Surrogate-model predictions

InGaZnO4 (P2/m), Se_O-Al_Zn, ordered alloy phase; estimated HSE06; binding energy (positive if they attract) (Fermi level at mid-gap): -0.1 eV
HfO2 (Pca21), N_i-Sc_Hf; surrogate HSE06; binding energy (positive if they attract) (Fermi level at mid-gap): -0.06 eV
AlN, C_N-Ba_Al; surrogate HSE06; binding energy (positive if they attract) (Fermi level at the valence band's top): 3.14 eV
4H-SiC (P63mc), In on Si's site next to Mg on Si's site; ML-predicted HSE06; binding energy (positive if they attract) (In_Si(0) + Mg_Si(+1) → In_Si–Mg_Si(+1)): 0.15 eV
CuAu-I ordered In0.5Ga0.5As (P-4m2), Zn_In-Si_Ga, ordered alloy phase; ML-estimated HSE06; binding energy (positive if they attract) (between neutral defects): 0.91 eV
β-Si3N4, Si_N-As_Si; ML-HSE06 (remark: shallow levels aren't counted); transition level above valence band (+2/0): 1.82 eV
CdTe, In_Cd-Br_Te; surrogate HSE06; binding energy (positive if they attract) (Br_Te(+1) + In_Cd(+1) + 2 e⁻ → Br_Te–In_Cd(0)): 0.06 eV
β-Ga2O3 (C2/m), S on O's site next to interstitial Ni; estimated HSE06 (remark: shallow levels aren't counted); transition level above valence band (+2/+1): 2.53 eV
Si2N2O (Cmc21), Mg_Si-As_O; ML-HSE06; binding energy (positive if they attract) (As_O(+2) + Mg_Si(+1) → As_O–Mg_Si(+3)): 5.47 eV
corundum Al2O3, vacancy-mediated niobium diffusion on the aluminum sublattice, 2- charge state; ML-estimated r2SCAN; migration barrier: 2.73 eV
anatase TiO2, interstitial tantalum diffusion, 2+ charge state; ML-predicted r2SCAN; migration barrier: 1.74 eV
HfZrO4 (Pc), As on Zr's site next to a vacancy of O, an ordered alloy; estimated HSE06 (remark: shallow levels aren't counted); transition level above valence band (+3/+1): 2.93 eV
h-BN, In_B-Ge_B; surrogate HSE06 (remark: shallow levels aren't counted); transition level below conduction band (0/-1): 2.32 eV
wurtzite BeO (P63mc), B on Be's site next to interstitial vanadium (V, which isn't a vacancy); ML-predicted HSE06 (remark: shallow levels aren't counted); transition level above valence band (-2/-3): 8.7 eV
baddeleyite (ZrO2), Mo_Zr-Ca_Zr; surrogate HSE06 (remark: shallow levels aren't counted); transition level above valence band (+2/0): 0.87 eV
AlAs, Ta_Al-Ag_Al; estimated HSE06 (remark: shallow levels aren't counted); transition level above valence band (+1/0): 0.59 eV